Surrogate-model predictions

HfB₁₂(111) deposited on ZnGeO₃(0001); estimated r²SCAN+rVV10 (remark: this method failed a lab check: work of separation); interface separation energy: 1.1 J m⁻²
CoAl(110) on PbF2(111) (fluorite structure); estimated r²SCAN+rVV10 (remark: this method failed a lab check: a work of adhesion's change between two substrates); work of interfacial separation per unit area: 1.1 J m⁻²
SrGa₄O₇(001) deposited on RuSi(110); estimated r²SCAN+rVV10; interface separation energy: 1.5 J m⁻²
Cs(100) deposited on Fe₃C(110); estimated r²SCAN+rVV10; interface separation energy: 0.6 J m⁻²
ZrRh₃(111) deposited on InSb(111)A; estimated r²SCAN+rVV10 (remark: this method failed a lab check: work of separation); interface separation energy: 2.6 J m⁻²
Pm-3m YPt3(100) on F-43m CuI(110); estimated r²SCAN+rVV10 (remark: this method failed a lab check: work of separation); interface separation energy: 1.5 J m⁻²
monoclinic MoO₂(010) deposited on Na₃P(0001); estimated r²SCAN+rVV10 (remark: this method failed a lab check: work of separation); interface separation energy: 0.9 J m⁻²
Re(0001) deposited on Cu₃Sn(100); estimated r²SCAN+rVV10; interface separation energy: 4 J m⁻²
InSb(100) deposited on K₂PtCl₆(100); estimated r²SCAN+rVV10; interface separation energy: 0.4 J m⁻²
MgB₂(101̄0) deposited on IrSi(101); estimated r²SCAN+rVV10; interface separation energy: 3.4 J m⁻²
Mg(101̄0) deposited on SrCeN₂(101̄4); estimated r²SCAN+rVV10 (remark: this method failed a lab check: work of separation); interface separation energy: 1.1 J m⁻²
RuAl(110)/RhSi(001) (FeSi structure) interface; estimated r²SCAN+rVV10 (remark: this method has passed no lab check, and failed one on pairs that react); work of interfacial separation per unit area: 3.6 J m⁻²
Pm-3m LuPd(100) on Fm-3m CeO2(111); estimated r²SCAN+rVV10 (remark: this method failed a lab check: work of separation); interface separation energy: 3.1 J m⁻²
WSi₂(001) deposited on SrS₂(100); estimated r²SCAN+rVV10 (remark: this method failed a lab check: work of separation); interface separation energy: 1.3 J m⁻²
Pnma Nb2C(100) on P42/mnm CrO2(100); estimated r²SCAN+rVV10; interface separation energy: 3.2 J m⁻²
CuScO₂(101̄0) deposited on hexagonal MoS₂(0001); estimated r²SCAN+rVV10; interface separation energy: 0.4 J m⁻²
I4/mmm In(001) on P-6m2 TaN(10-10); estimated r²SCAN+rVV10; interface separation energy: 1.1 J m⁻²
Pt(001)/MoO₂(1̄01) (tugarinovite structure) interface; estimated r²SCAN+rVV10 (remark: this method has passed no lab check, and failed one on pairs that react); work of interfacial separation per unit area: 1.7 J m⁻²
Y₃Ge₅(011) deposited on LaPt₂(100); estimated r²SCAN+rVV10; interface separation energy: 2.7 J m⁻²
ScS(100) deposited on Sn₂S₃(001); estimated r²SCAN+rVV10 (remark: this method failed a lab check: work of separation); interface separation energy: 0.8 J m⁻²
TiW(100) [bcc (100)] deposited on MgSe(100); estimated r²SCAN+rVV10 (remark: this method failed a lab check: work of separation); interface separation energy: 1.4 J m⁻²
Ag₂O(110) deposited on SrTiO₃(110); estimated r²SCAN+rVV10; interface separation energy: 0.9 J m⁻²
Ta(111) deposited on SnO₂(100); estimated r²SCAN+rVV10 (remark: this method failed a lab check: work of separation); interface separation energy: 4.2 J m⁻²
V₅Si₃(100) deposited on PtIn₂(110); estimated r²SCAN+rVV10; interface separation energy: 3 J m⁻²